La$_{2}$Cu$_{6}$H (space group No. 225), (3 3 1) face
functional: ML-r2SCAN meta-GGA
γ$_{surf}$: 1.04 J m-2

Sr3NdRu2O9 (space group #194), neutral V_{Nd}, Nd-rich
functional: ML-r2SCAN meta-GGA
formation energy: 8.49 eV

In2AsP (space group P-4m2), Se on As's site
functional: ML-HSE06 hybrid DFT
remark: further charges may be stable
(1+/0) level relative to the valence band maximum: 0.89 eV

ML InSe on a Fe (110) electrode
functional: ML-r2SCAN+rVV10 with HSE06 band edges
remark: this method failed a lab check
electron barrier height: 0.65 eV